According to ML-r2SCAN+rVV10, without spin-orbit coupling, over all directions, Si3As4Se6 in R-3, #148 has a CBM effective mass of 0.73 m_0.
At the ML-DFT (r2SCAN) level, Bi2SnHfSb2O12(0001) in P3, #143 (from the bulk band edges) shows an ionization potential of 5.57 eV.
According to ML-hybrid DFT (HSE06), AlLaH2S2ICl3 in P2_1, #4 has an estimated E_gap of 4.30 eV.
At the ML-DD-RSH-CAM level, H on Ru's site in Ru4H3BC12O12 in Cm (remark: further charges may be stable) shows an ε(0/1−) − E_v of 2.79 eV.
According to ML-r2SCAN+rVV10, Ce and Li on each other's sites in Li2CeBr6 in P-31m (charge: 0) has a ΔE for site exchange of a nearby atom pair of 1.81 eV.
At the ML-r2SCAN+rVV10 level, Bi and Ga on each other's sites in InGa12Bi3S24 in P21/m (charge: 0) shows a ΔE for site exchange of a nearby atom pair of 1.41 eV.
At the ML-r2SCAN+rVV10 with HSE06 band edges level, Cmcm V2B3(010) on Fdd2 Ba3P4(110), fit 3 (remark: this method failed a lab check) shows an n-type Schottky barrier height of 0.28 eV.
At the ML-DFT (r2SCAN) level, Fe88Si6B6 glass (at.%) (remark: a learned potential made the glass) shows an energy of formation ΔE_f of 0.05 eV per atom.
According to ML-DFT (r2SCAN), Zn2MgF6(0001) in P-31m, #162 has an ionization potential of 8.93 eV.
At the ML-DFT (r2SCAN) level, In5AgY6 in Cmce, #64 shows a room-temperature resistivity of 54 μΩ cm.
According to ML-r2SCAN+rVV10 with HSE06 band edges, the point defect H_i in boron monosulfide in R-3m, #166 (remark: further charges may be stable) has an ε(1+/0) − E_v of 1.47 eV.
According to ML-r2SCAN+rVV10 with HSE06 band edges, the Ir(100)–1L MoSSe (Se side down) interface (remark: this method failed a lab check) has an n-type Schottky barrier height of 1.01 eV.
According to ML-r2SCAN+rVV10, SnHfF8 in Pnma, #62 has an estimated E_gap of 5.33 eV.
According to ML-r2SCAN with HSE06 band edges, the TiTe/SiGe(001) interface (remark: this method failed a lab check) has an n-type Schottky barrier height of 0.58 eV.
At the ML-HSE06 with spin–orbit coupling level, the InPSb (Sb fraction 0.125)/AlSb heterojunction, coherently strained to (001)-oriented Al0.5Ga0.5Sb (remark: this method failed a lab check) shows a conduction-band offset (AlSb minus InP0.875Sb0.125) of 1.08 eV.
According to ML-DFT (PBEsol), ZnAuCuHf in R-3m, #166 has a bulk elastic modulus of 152 GPa.
According to ML-DFT (r2SCAN), RuCoNb(121) in Imma, #74 has an E_surf of 2.58 J m⁻².
According to ML-r2SCAN, quasi-harmonic to first order, Pt4Pd5Co3Zn in P4_222, #93 has a r2SCAN-calculated average linear thermal expansivity at T = 300 K of 11.7 ×10⁻⁶ K⁻¹.
At the ML-DFT (r2SCAN) level, the (11-20) surface of ScGa5(BO3)6 in P-3 (from the bulk band edges) shows an ionization potential of 8.32 eV.
According to ML-r2SCAN+rVV10, InMgCl3 in P6_3/mmc, #194 has a m_h* of 1.68 m_0.
According to ML-DFT (r2SCAN), Ga5CoSm in P4/mmm, #123 has a bare plasma frequency ω_pl of 4.76 eV.
According to ML-r2SCAN+rVV10, the neutral point defect V_Ag in GaAg9Se6 in P2_13, #198 (in the silver-rich limit) has an E_form of 0.47 eV.
According to ML-r2SCAN+rVV10, Sc2MnK2Se6 in C2/m, #12 has a CBM effective mass of 1.94 m_0.
At the ML-r2SCAN+rVV10 level, a tetragonal BiOBr(001)/orthorhombic Rb2Se3(010) stack (remark: this method failed a lab check) shows a work of separation of 0.28 J m⁻².
According to ML-rev-vdW-DF2, thorium sesquisulfide(001) in I4/mmm, #139 has an E_surf of 0.66 J m⁻².
According to ML-r2SCAN+rVV10, Ag2Ga2SeS3 in C2 has a bulk elastic modulus of 67 GPa.
At the ML-r2SCAN+rVV10 level, the Pd(100)–1L MoSi2N4 interface shows an unrelaxed separation energy per unit area of 0.70 J m⁻².
According to ML-DFT (r2SCAN), SnZn2Mn9Ba2 in C222, #21 has a bare plasma frequency ω_pl of 1.65 eV.
At the ML-r2SCAN with HSE06's shift level, amorphous N46B43Si11 oxide (remark: a learned potential made the glass; this method failed a lab check) shows an estimated Tauc-plot optical bandgap of 4.69 eV.
According to ML-r2SCAN+rVV10, Y2Ga2Hg2MoO12 in Cc has a shear modulus μ of 51 GPa.
According to ML-DFT (r2SCAN), Ga2Sc5Si(111) in I4/mcm, #140 has an E_surf of 1.45 J m⁻².
According to ML-r2SCAN+rVV10, LiZr5Te10 in P1 has an estimated E_gap of 0.00 eV.